Machine-learning estimates, not calculations

{"formula": "Pm-3m SrMg(111) on Pnma Cs2S(001)", "xc": "surrogate r2SCAN+rVV10", "remark": "this method failed a lab check: work of separation", "work of separation [J m-2]": 0.54}
{"formula": "tetragonal zirconia-type ZrO2(001) with a CoAl(110) overlayer", "xc": "surrogate r2SCAN+rVV10", "remark": "this method failed a lab check: a work of adhesion's change between two substrates", "work of separation [J m-2]": 1.35}
{"formula": "RbAu(110) grown on cubic PbTiO3(100)", "xc": "surrogate r2SCAN+rVV10", "work of separation [J m-2]": 0.75}
{"formula": "ScAl3(100) grown on FeSe2(101)", "xc": "surrogate r2SCAN+rVV10", "remark": "this method failed a lab check: work of separation", "work of separation [J m-2]": 2.1}
{"formula": "In(001) grown on CaS(100)", "xc": "surrogate r2SCAN+rVV10", "remark": "this method failed a lab check: work of separation", "work of separation [J m-2]": 0.47}
{"formula": "YSF(0001) grown on NaHoS2(0001)", "xc": "surrogate r2SCAN+rVV10", "work of separation [J m-2]": 1.11}
{"formula": "Rh(100) grown on Mn2Au(103)", "xc": "surrogate r2SCAN+rVV10", "work of separation [J m-2]": 4.33}
{"formula": "Ta6S(001) grown on YGa2(11-20)", "xc": "surrogate r2SCAN+rVV10", "work of separation [J m-2]": 3.47}
{"formula": "Ti6O(10-10) grown on Au(111)", "xc": "surrogate r2SCAN+rVV10", "work of separation [J m-2]": 4.15}
{"formula": "Bi2TeO6(010) grown on Bi2GeO5(100)", "xc": "surrogate r2SCAN+rVV10", "work of separation [J m-2]": 2.72}
{"formula": "C2/m Pt3Si(11-1) on R-3m MgB9N(0001)", "xc": "surrogate r2SCAN+rVV10", "remark": "this method failed a lab check: work of separation", "work of separation [J m-2]": 3.86}
{"formula": "P-3m1 MgBe2N2(10-11) on P-6m2 InSe(0001)", "xc": "surrogate r2SCAN+rVV10", "work of separation [J m-2]": 0.33}
{"formula": "P4/mmm CoPt(100) on Fddd InOF(100)", "xc": "surrogate r2SCAN+rVV10", "remark": "this method failed a lab check: work of separation", "work of separation [J m-2]": 1.61}
{"formula": "MgWO4(−111) with a Bi(0001) overlayer", "xc": "surrogate r2SCAN+rVV10", "remark": "this method failed a lab check: a work of adhesion's change between two substrates", "work of separation [J m-2]": 0.33}
{"formula": "Pm-3m Pd3Sn(111) on P-3m1 Ba5Nb4O15(0001)", "xc": "surrogate r2SCAN+rVV10", "remark": "this method failed a lab check: work of separation", "work of separation [J m-2]": 0.82}
{"formula": "AlPO4(0001) grown on Rb2HgO2(101)", "xc": "surrogate r2SCAN+rVV10", "work of separation [J m-2]": 0.57}
{"formula": "Zr2Ni(110) grown on ZrB12(111)", "xc": "surrogate r2SCAN+rVV10", "work of separation [J m-2]": 6.9}
{"formula": "Pm-3n V3Si(110) on P63/mmc La(0001)", "xc": "surrogate r2SCAN+rVV10", "work of separation [J m-2]": 2.93}
{"formula": "Rh(100) grown on Hf5Te4(110)", "xc": "surrogate r2SCAN+rVV10", "work of separation [J m-2]": 2.97}
{"formula": "TaSi2(10-11) grown on Mo(100)", "xc": "surrogate r2SCAN+rVV10", "work of separation [J m-2]": 4.94}
{"formula": "Ru4Si3(001) grown on PdSi(101)", "xc": "surrogate r2SCAN+rVV10", "work of separation [J m-2]": 3.23}
{"formula": "cubic C(110) grown on ScAlN2(110) [wurtzite (10-10)]", "xc": "surrogate r2SCAN+rVV10", "work of separation [J m-2]": 3.19}
{"formula": "La2O2Se(01-11) grown on CaZn2As2(10-11)", "xc": "surrogate r2SCAN+rVV10", "work of separation [J m-2]": 1.1}
{"formula": "LiI(110) grown on CdF2(110)", "xc": "surrogate r2SCAN+rVV10", "work of separation [J m-2]": 0.84}
{"formula": "TiB2(10-11) grown on YGe(010)", "xc": "surrogate r2SCAN+rVV10", "work of separation [J m-2]": 2.71}
{"formula": "Ag2F(10-10) grown on Co2FeAl(111)", "xc": "surrogate r2SCAN+rVV10", "work of separation [J m-2]": 2.29}
{"formula": "Pnma Ca3SiO(110) on P63/mmc MoSe2(0001)", "xc": "surrogate r2SCAN+rVV10", "work of separation [J m-2]": 0.65}
{"formula": "Ni3Si(100) grown on KBr(100)", "xc": "surrogate r2SCAN+rVV10", "remark": "this method failed a lab check: work of separation", "work of separation [J m-2]": 0.62}
{"formula": "Ag(100) grown on Cu2HgSiTe4(001)", "xc": "surrogate r2SCAN+rVV10", "remark": "this method failed a lab check: work of separation", "work of separation [J m-2]": 0.97}
{"formula": "SrMg(100) grown on CoGa(111)", "xc": "surrogate r2SCAN+rVV10", "work of separation [J m-2]": 2.82}
{"formula": "NbRh3(110) grown on Ta3AlC2(0001)", "xc": "surrogate r2SCAN+rVV10", "work of separation [J m-2]": 5.69}
{"formula": "F-43m CdS(110) on I-42d AgGaSe2(103)", "xc": "surrogate r2SCAN+rVV10", "work of separation [J m-2]": 0.53}